Estimates from a network trained on simulations for materials that may not exist (not simulated directly)

- Ca$_{3}$Ga$_{3}$AgGe$_{2}$ [P-62m]: ML-r2SCAN plasma energy 3.15 eV
- Mg$_{7}$O$_{8}$ [Fm-3m]: ML-HSE06 estimated bandgap 5.37 eV
- Pd7MnFe6F34 [C2/m]: ML-r²SCAN+U (remark: without LO-TO splitting) maximum zone-center phonon frequency (no LO-TO splitting) 603 cm^-1
- Pb12Ti11BaO35F [P4mm]: ML-r2SCAN estimated bandgap 0.00 eV
- ErS contact to BP(001): ML-r²SCAN with HSE06 band edges (remark: this method failed a lab check; 4f levels left out) E$_{c}$ − E$_{F}$ at the interface 1.29 eV
- monoclinic TaAs$_{2}$(10-1)/tetragonal CdGeAs$_{2}$(110): ML-r²SCAN+rVV10 with HSE06 band edges (remark: this method failed a lab check) E$_{c}$ − E$_{F}$ at the interface 0.05 eV
- Na$_{3}$Be$_{2}$TaN$_{4}$ [Pnnm]: ML-r2SCAN m$_{e}$* 0.58 m_0
- Ag$_{3}$GaAl$_{5}$ [P3m1], (0001) facet: ML-r2SCAN surface energy 0.71 J/m^2
- amorphous Ag47S43Te10: ML-r²SCAN+rVV10 (remark: a learned potential made the glass) mass density 6.15 g/cm³
- Cd$_{3}$V$_{2}$O$_{8}$ (cadmium orthovanadate) [R-3m], Li on the Cd site: ML-HSE06 (remark: further charges may be stable) acceptor ionization energy (-/0) 0.53 eV
- hexagonal ScB$_{2}$(10-11)/β-Mg$_{2}$Si(111): ML-r²SCAN+rVV10 with HSE06 band edges (remark: this method failed a lab check) E$_{c}$ − E$_{F}$ at the interface -0.08 eV
- Al(001) deposited on KTaO$_{3}$(110): ML-r²SCAN+rVV10 with HSE06 band edges E$_{c}$ − E$_{F}$ at the interface -0.55 eV